compound & symmetry & theory & absorptance averaged over the solar spectrum in the opaque limit [%] \\
\hline
orthorhombic La2YMg3Ir2Pt & Amm2, #38 & ML-r2SCAN meta-GGA & 40.9 \\
hexagonal Rh2WB6 & P6/mmm, #191 & ML-r2SCAN meta-GGA & 39.0 \\
tetragonal MnNi5As & P4/mmm, #123 & ML-r2SCAN meta-GGA & 37.1 \\
orthorhombic Ca3Ir3Zn2 & Cmcm, #63 & ML-r2SCAN meta-GGA & 46.5 \\
trigonal Zn2MoAs2Ru3Au & P-3m1, #164 & ML-r2SCAN meta-GGA & 42.9 \\
orthorhombic HfMg3Sc2Pt12Au6 & Pmmn, #59 & ML-r2SCAN meta-GGA & 37.6 \\
monoclinic AgIn5Ni6 & C2/m, #12 & ML-r2SCAN meta-GGA & 41.1 \\
cubic Mn4Co4NiAs4Pt3 & F-43m, #216 & ML-r2SCAN meta-GGA & 50.1 \\
cubic MnTaMoRu & F-43m, #216 & ML-r2SCAN meta-GGA & 38.7 \\
La2P3PtSn2 & P3m1 & ML-r2SCAN meta-GGA & 53.1 \\
tetragonal EuMg4Mn2 & P42/mnm, #136 & ML-r2SCAN meta-GGA & 33.4 \\
Zn6GeCu5 & Cmmm & ML-r2SCAN meta-GGA & 22.2 \\